Machine-learning estimates, not calculations

ML-estimated HSE06 gives a chromium interstitial complexed with a boron antisite on the nitrogen site (Cr_i–B_N) in h-BN (remark: shallow levels aren't counted) a (+/0) charge transition level above the VBM of 2.59 eV. estimated HSE06 predicts that a vacancy of O next to interstitial Cu in β-Ga2O3 in C2/m (remark: shallow levels aren't counted) has a (3+/+) charge transition level below the CBM of 2.01 eV. estimated HSE06 predicts that W on Si's site next to interstitial H in Si2N2O in Cmc21 (remark: shallow levels aren't counted) has a (+/0) charge transition level above the VBM of 3.63 eV. ML-predicted HSE06 gives zinc-site lithium complexed with zinc-site cadmium (LiZn–CdZn) in zinc telluride (ZnTe) a binding energy of the complex for (Cd_Zn–Li_Zn)^- formed from Cd_Zn^0 + Li_Zn^- (positive means attraction) of 0.03 eV. ML-estimated HSE06 gives vacancy-mediated barium diffusion on the zirconium sublattice in monoclinic ZrO2 in P2_1/c, monoclinic (q = -6) a migration barrier of 2.94 eV. estimated HSE06 predicts that Ca on Al's site next to Zn on Al's site in α-Al2O3 in R-3c has a binding energy of the complex for neutral defects (positive means attraction) of 0.58 eV. estimated HSE06 predicts that the zinc self-interstitial complexed with zinc-site arsenic (Zn_i–As_Zn) in indium gallium zinc oxide (InGaZnO4) in P2/m, monoclinic (ordered alloy) has a binding energy of the complex for neutral defects (positive means attraction) of 0.75 eV. surrogate HSE06 gives an oxygen interstitial complexed with nitrogen-site arsenic (O_i–As_N) in gallium nitride (GaN) a binding energy of the complex for (As_N–O_i)^3+ formed from As_N^+ + O_i^+ + h⁺ (positive means attraction) of 1.16 eV. ML-predicted HSE06 gives silicon-site beryllium complexed with silicon-site arsenic (BeSi–AsSi) in alpha-quartz SiO2 a binding energy of the complex for Fermi energy at the valence band edge (positive means attraction) of 0.22 eV. ML-estimated HSE06 gives the silicon vacancy complexed with silicon-site yttrium (VSi–YSi) in 4H-SiC a binding energy of the complex for (Y_Si–V_Si)^- formed from Y_Si^- + V_Si^0 (positive means attraction) of 1.01 eV. ML-estimated HSE06 gives a hydrogen interstitial complexed with silicon-site magnesium (H_i–Mg_Si) in HfSiO4 in I4_1/amd, tetragonal a binding energy of the complex for (Mg_Si–H_i)^+ formed from Mg_Si^0 + H_i^+ (positive means attraction) of 1.03 eV. ML-HSE06 predicts that a manganese interstitial complexed with tin-site zinc (Mn_i–Zn_Sn) in rutile SnO2 in P4_2/mnm, tetragonal (remark: shallow levels aren't counted) has a (2+/+) charge transition level above the VBM of 1.18 eV.